Learned estimates of DFT results for possibly hypothetical materials (not simulated directly):

[ML-r2SCAN] PtHoY (I4mm): heat of formation = -0.9 eV atom⁻¹
[ML-r2SCAN+rVV10] Fe13H17FO3Se (P21): heat of formation = -0.3 eV atom⁻¹
[ML-r2SCAN+rVV10] CsRbCaSnSe4 (P-1): heat of formation = -1.4 eV atom⁻¹
[ML-r2SCAN] Cu3Be (Fm-3m): heat of formation = 0.0 eV atom⁻¹
[ML-r2SCAN] Ca3Nb2Co2 (C2/m): heat of formation = 0.1 eV atom⁻¹
[ML-r2SCAN] LaYGa2O6 (P-1): heat of formation = -3.0 eV atom⁻¹
[ML-r2SCAN+rVV10] Sr3SnCl8 (I4/mmm): heat of formation = -2.5 eV atom⁻¹
[ML-r2SCAN] BeNi4Sb (F-43m): heat of formation = -0.1 eV atom⁻¹